Surrogate-model predictions

With ML-estimated hybrid DFT (HSE06), we obtain for Be on Mg's site next to Li on Mg's site in MgO in Fm-3m (remark: shallow levels aren't counted) a (+1/0) donor level above the valence band of 0.15 eV.

Calculations on Li on Si's site next to a vacancy of O in α-quartz SiO2 in P3221 with surrogate hybrid DFT (HSE06) (remark: shallow levels aren't counted) yield a (+1/−1) transition level above the valence band of 2.63 eV.

Calculations on Si on Hf's site next to Te on O's site in monoclinic HfO2 in P21/c with estimated hybrid DFT (HSE06) yield an Eb (Si_Hf[0] + Te_O[+4] ⇌ (Si_Hf-Te_O)[+4], energy cost of separating the pair) of 3.15 eV.

Calculations on the Mnᵢ-S_Si complex in diamond cubic Si in Fd3̄m with ML-estimated hybrid DFT (HSE06) yield an Eb (neutral defects, energy cost of separating the pair) of 1.5 eV.

With ML-estimated hybrid DFT (HSE06), we obtain for the Sn_C-Lu_C complex in 3C-SiC an Eb (EF = Ev + Eg/2, energy cost of separating the pair) of 1.02 eV.

With ML-hybrid DFT (HSE06), we obtain for the Sb_C-Mg_C complex in cubic diamond (C) (remark: shallow levels aren't counted) a (0/−1) acceptor level above the valence band of 3.69 eV.

Calculations on the Li_Ga-I_N complex in wurtzite GaN with surrogate hybrid DFT (HSE06) (remark: shallow levels aren't counted) yield a (+1/0) donor level above the valence band of 0.64 eV.

With ML-hybrid DFT (HSE06), we obtain for Niᵢ migration in wurtzite ZnO (q=+1) a migration barrier of 0.46 eV.

With surrogate hybrid DFT (HSE06), we obtain for C on O's site next to Y on Sr's site in tetragonal SrTiO3 in I4/mcm an Eb (EF = Ev + Eg/2, energy cost of separating the pair) of 0 eV.

With ML-estimated hybrid DFT (HSE06), we obtain for the La_Al-B_Al complex in α-Al₂O₃ in R3̄c an Eb (p-type limit, EF = Ev, energy cost of separating the pair) of 0.13 eV.

Calculations on the Naᵢ-Cl_N complex in wurtzite AlN with surrogate hybrid DFT (HSE06) yield an Eb (Cl_N[+2] + Naᵢ[+1] ⇌ (Cl_N-Naᵢ)[+3], energy cost of separating the pair) of -0.98 eV.

With surrogate hybrid DFT (HSE06), we obtain for the Mo_Ga-Be_Ga complex in β-Ga₂O₃ (remark: shallow levels aren't counted) a (+2/+1) double donor level above the valence band of 1.79 eV.

With ML-hybrid DFT (HSE06), we obtain for W migration by the interstitial mechanism in ZnTe in F-43m (zinc-blende, charge +4) a migration barrier of 1.65 eV.

Calculations on the Co_Si-Bi_Si complex in zincblende SiGe (modeled as an ordered alloy) with ML-hybrid DFT (HSE06) yield an Eb (neutral defects, energy cost of separating the pair) of 1.05 eV.

With ML-estimated hybrid DFT (HSE06), we obtain for the Mg_Hf-Ga_Si complex in zircon-type HfSiO₄ (remark: shallow levels aren't counted) a (+1/0) donor level above the valence band of 0.3 eV.

With ML-hybrid DFT (HSE06), we obtain for the Sn_Si-C_Si complex in beta-Si₃N₄ an Eb (p-type limit, EF = Ev, energy cost of separating the pair) of 0.6 eV.

Calculations on the V_Se-Be_W complex in 2H-WSe₂ with surrogate hybrid DFT (HSE06) (remark: shallow levels aren't counted) yield a (0/−1) acceptor level above the valence band of 0.64 eV.

Calculations on Reᵢ migration in zincblende GaP (q=0) with ML-predicted DFT (r2SCAN) yield a migration barrier of 0.95 eV.

Calculations on the Ti_Ge-F_O complex in hexagonal GeO₂ with ML-hybrid DFT (HSE06) yield an Eb (F_O[−1] + Ti_Ge[0] ⇌ (F_O-Ti_Ge)[−1], energy cost of separating the pair) of 0.33 eV.

With estimated hybrid DFT (HSE06), we obtain for the Ti_Y-P_O complex in bixbyite Y₂O₃ an Eb (P_O[−1] + Ti_Y[0] ⇌ (P_O-Ti_Y)[−1], energy cost of separating the pair) of 0.91 eV.

Calculations on the Cuᵢ-Cl_As complex in zincblende GaAs in F4̄3m with ML-hybrid DFT (HSE06) yield an Eb (EF = Ev + Eg/2, energy cost of separating the pair) of 0.02 eV.

Calculations on the Sr_W-Ga_W complex in tungstenite (WS₂) in P6₃/mmc with surrogate hybrid DFT (HSE06) yield an Eb (p-type limit, EF = Ev, energy cost of separating the pair) of 1.26 eV.

With ML-predicted hybrid DFT (HSE06), we obtain for the Naᵢ-C_B complex in c-BN (remark: shallow levels aren't counted) a (0/−1) acceptor level above the valence band of 5.69 eV.

With ML-estimated hybrid DFT (HSE06), we obtain for the Cᵢ-Be_Hf complex in ZrHfO₄ in Pc (modeled as an ordered alloy) an Eb (EF = Ev + Eg/2, energy cost of separating the pair) of 3.95 eV.